ML estimates for possibly hypothetical materials

compound  symmetry  functional  Drude plasma energy ħΩ_p [eV]
Au2GaAl6  Immm  ML-r2SCAN  5.79